Properties predicted by machine learning for known or invented materials:

ML-HSEsol gives monoclinic La$_2$CuNiO$_5$ (space group C2/m, #12) a high-frequency dielectric constant ε$_∞$ of 4.86. ML-HSE06 gives monoclinic LuScAl$_2$O$_6$ (space group P2$_1$/m, #11) a static dielectric constant ε$_0$ of 17.7. ML-r2SCAN gives glassy silicon-nitrogen (87 at.% Si and 13 at.% N, ρ = 2.270 g/cm³) (remark: a learned potential made the glass) a static dielectric constant of 15.9. ML-r2SCAN predicts that rhombohedral YScN$_2$ (space group R3m, #160) has a formation energy of -1.95 eV atom⁻¹. ML-r2SCAN gives glassy Si$_{0.63}$Y$_{0.28}$Ta$_{0.09}$O$_x$ (remark: a learned potential made the glass) a ΔE$_f$ of -3.15 eV atom⁻¹. ML-r2SCAN+rVV10 gives glassy Y–Ta–B–C (15 at.% Y, 3 at.% Ta, 8 at.% B and 74 at.% C, ρ = 3.133 g/cm³) (remark: a learned potential made the glass) a Young modulus of 428 GPa. ML-r2SCAN+rVV10 gives cubic PrH$_2$ (111) on top of tetragonal ThOTe (001) (remark: this method failed a lab check) a work of separation of 0.83 J m⁻². ML-r2SCAN gives monoclinic Hf$_5$Ta$_3$N$_{12}$ (space group Pc, #7) a ρ(300 K) of 110 μΩ-cm. ML-r2SCAN+rVV10 gives Ca3Eu2Br8Cl2 (space group P1) an effective hole mass of 48 m_e. ML-r2SCAN+rVV10 with HSE06 band edges predicts that P63/mmc Cr2AlC(0001) on Fddd Sc2Te3(001) (remark: this method failed a lab check) has a Schottky barrier Φ$_n$ of 0.11 eV. ML-r2SCAN+rVV10 predicts that monolayer Sb2Te3 on ZrSiS has an unrelaxed work of separation W$_{sep}$ of 0.33 J m⁻². ML-r2SCAN gives Ba6Fe25Se27 (space group P-4m2) an estimated band gap of 0.00 eV.